Machine-learning estimates, not calculations

Task: estimate the surrogate r²SCAN+rVV10 result for Sb(0001)/Bi(0001).
Answer: work of separation 0.54 J/m²

Task: estimate the surrogate r²SCAN+rVV10 result for I4/mmm In(101) on Fm-3m K2SnCl6(111) (remark: this method failed a lab check: work of separation).
Answer: work of separation 0.24 J/m²

Task: estimate the surrogate r²SCAN+rVV10 result for hexagonal CdS(0001)B/GaAs(111)A.
Answer: work of separation 1.69 J/m²

Task: estimate the surrogate r²SCAN+rVV10 result for Ti3Al(0001)/SrF2(110) (remark: this method failed a lab check: work of separation).
Answer: work of separation 0.72 J/m²

Q: What does surrogate r²SCAN+rVV10 give for Pd(100)/Ta2C(0001)?
A: The work of separation is 5.89 J/m².

Q: What does surrogate r²SCAN+rVV10 give for I4/mcm Ta2Ni(110) on Pm-3m ScPt3(111)?
A: The work of separation is 5.08 J/m².

Q: What does surrogate r²SCAN+rVV10 give for P21/m TiS3(10-1) on F-43m SiC(110)?
A: The work of separation is 1.22 J/m².

Task: estimate the surrogate r²SCAN+rVV10 result for PtSe2(0001)/Pt2Si3(0001).
Answer: work of separation 1.31 J/m²

Q: What does surrogate r²SCAN+rVV10 give for CoGa(110)/Au(111)?
A: The work of separation is 2.6 J/m².

Q: What does surrogate r²SCAN+rVV10 give for Ta(110)/BaNiO3(10-10) (remark: this method failed a lab check: work of separation)?
A: The work of separation is 2.58 J/m².

Task: estimate the surrogate r²SCAN+rVV10 result for TaS2(0001)/hexagonal BN(0001) (remark: this method failed a lab check: work of separation).
Answer: work of separation 0.38 J/m²

Task: estimate the surrogate r²SCAN+rVV10 result for Pnma TcP3(100) on Pnma BaI2(100).
Answer: work of separation 0.58 J/m²

Task: estimate the surrogate r²SCAN+rVV10 result for YSF(10-10)/Na2O(110).
Answer: work of separation 0.79 J/m²

Q: What does surrogate r²SCAN+rVV10 give for NdSe(100)/CaNb2O4(100) (remark: this method failed a lab check: work of separation)?
A: The work of separation is 1.11 J/m².

Task: estimate the surrogate r²SCAN+rVV10 result for P63/m Nb3S4(10-10) on P-3m1 Ta2C(10-10).
Answer: work of separation 2.76 J/m²

Q: What does surrogate r²SCAN+rVV10 give for Pm-3m YbIn(100) on Pnna GeAsSe(001) (remark: this method failed a lab check: work of separation)?
A: The work of separation is 1.79 J/m².

Q: What does surrogate r²SCAN+rVV10 give for MgF2(100)/Li2CeN2(0001)?
A: The work of separation is 0.49 J/m².

Task: estimate the surrogate r²SCAN+rVV10 result for the Pb(001)/TiSi2(010) (C49 type) interface (remark: this method has passed no lab check, and failed one on pairs that react).
Answer: work of separation 1.3 J/m²

Task: estimate the surrogate r²SCAN+rVV10 result for Na(100)/K(110).
Answer: work of separation 0.32 J/m²

Task: estimate the surrogate r²SCAN+rVV10 result for Li(110) on CaF2(110) (fluorite structure) (remark: this method failed a lab check: a work of adhesion's change between two substrates).
Answer: work of separation 0.78 J/m²

Q: What does surrogate r²SCAN+rVV10 give for Co2FeAl(110)/InP(100) (remark: this method failed a lab check: work of separation)?
A: The work of separation is 2.64 J/m².

Task: estimate the surrogate r²SCAN+rVV10 result for Ti3AlC2(0001)/NbBO4(110) (remark: this method failed a lab check: work of separation).
Answer: work of separation 3.82 J/m²

Task: estimate the surrogate r²SCAN+rVV10 result for RbLaO2(10-14)/Si3Ge(110) [diamond structure (100)].
Answer: work of separation 1.4 J/m²

Q: What does surrogate r²SCAN+rVV10 give for Fm-3m Pb(111) on Fm-3m GeTe(100) (remark: this method failed a lab check: work of separation)?
A: The work of separation is 0.65 J/m².

Task: estimate the surrogate r²SCAN+rVV10 result for Im-3m W(111) on R-3m Ba2PCl(0001) (remark: this method failed a lab check: work of separation).
Answer: work of separation 0.83 J/m²

Q: What does surrogate r²SCAN+rVV10 give for TaNi2(110)/TaN(10-10) [P-62m]?
A: The work of separation is 4.1 J/m².

Q: What does surrogate r²SCAN+rVV10 give for the Ce(001)/antifluorite-type Li2O(111) interface (remark: this method failed a lab check: a work of adhesion's change between two substrates)?
A: The work of separation is 0.7 J/m².

Q: What does surrogate r²SCAN+rVV10 give for YPt2(111)/TbMg(100)?
A: The work of separation is 3.45 J/m².

Q: What does surrogate r²SCAN+rVV10 give for Y2BiO2(001)/ZrOS(110) (remark: this method failed a lab check: work of separation)?
A: The work of separation is 1.8 J/m².

Q: What does surrogate r²SCAN+rVV10 give for MoP2(010)/Co2MnSn(110)?
A: The work of separation is 2.35 J/m².

Task: estimate the surrogate r²SCAN+rVV10 result for Cd(0001)/Cu6Sn5(001).
Answer: work of separation 1.4 J/m²

Task: estimate the surrogate r²SCAN+rVV10 result for YSe(100)/NbRh3(100).
Answer: work of separation 2.92 J/m²